Formula  Space group  Case  Functional  Remark  Result
AgNa2AsS4  Pbcn  -  ML-r²SCAN  without LO-TO splitting  top optical phonon 422 cm-1
AlAsP (P fraction 0.625)/AlGaAs (Al fraction 0.5625) interface on a (110) GaAs0.5625P0.4375 substrate  -  -  ML-HSE06 + SOC  this method failed a lab check  hole barrier from the first layer into the second -0.66 eV
GeTe6Mo3W3S7  Pmn21  -  ML-r2SCAN+rVV10  -  predicted band gap 0.36 eV
MgSiP2  Pna21  -  ML-r²SCAN  -  mean linear thermal expansion at 300 K 4.2 ppm/K
SnScCuS4  P21/c  -  ML-r²SCAN  -  hole mass 1.05 m_e
amorphous Zr38Hf32Ti30 oxide  -  -  ML-r2SCAN+rVV10  a learned potential made the glass  density 6.37 g/cm³
Ra2LaAsO6  Fm-3m  -  ML-HSE  -  electronic permittivity 4.07
In3RuO  Cmcm  (100) surface  ML-r2SCAN+rVV10  -  surface energy 0.91 J/m2
Li(100)/SrBi2O4(100) stack  -  -  ML-r2SCAN+rVV10 with HSE06 band edges  this method failed a lab check  electron barrier 0.23 eV
InGaP (In fraction 0.75)/In0.0625Al0.75Ga0.1875As interface on a (001) GaAs substrate  -  -  ML-HSE06 + SOC  this method failed a lab check  hole barrier from the first layer into the second -0.01 eV
Y3Ti3Fe2Cu2O13  Pnma  -  ML-HSE  -  electronic permittivity 5.41
glassy Hf15.9B14.4Mg4.9La2.6O62.2  -  -  ML-r²SCAN  a learned potential made the glass  static dielectric constant 12.8
Al2HfLa2  C2/m  -  ML-r²SCAN  -  plasma frequency 1.92 eV
TiGeO4  Cmmm  Al on Ti's site  ML-r2SCAN with HSE06 band edges  further charges may be stable  transition level above valence band (0/-1) 0.47 eV
BiYLi2S4  P2/m  -  ML-HSE  -  predicted band gap 2.50 eV
BP  F-43m  B_P–P_B double antisite, charge: 0  ML-r²SCAN  -  energy to exchange two nearby atoms 2.97 eV
Pt15Mo2Ta14Pu3 (001) surface  I-4m2  -  ML-RPBE  -  adsorption energy of OH by RPBE -1.08 eV
Ca2Cu3PdAu2  P4mm  -  ML-r²SCAN  -  mean linear thermal expansion at 300 K 17.6 ppm/K
BL TaO2Br  -  -  ML-r2SCAN+rVV10  this method failed a lab check  work of separation 0.263 J/m²
AuSb  Fm-3m  (331) surface  ML-r²SCAN  -  surface energy 0.51 J/m2
P4/mmm TaRu(111) on F-43m CdSe(110)  -  -  ML-r2SCAN+rVV10 with HSE06 band edges  this method failed a lab check  electron barrier -0.28 eV
CdSrS2 (110) surface  P4/mmm  -  ML-r²SCAN  -  ionization energy 4.74 eV
a-Ge0.7Ti0.3O2/4H-SiC heterojunction  -  -  ML-r2SCAN with hybrid band edges  a learned potential made the glass; this method failed a lab check  electron barrier 0.48 eV
Mg2CuGa2  C2/m  (001) surface  an ML model of the study of adsorption in HSE06 (starting from r2SCAN's structures)  -  adsorption energy of N by HSE06 0.24 eV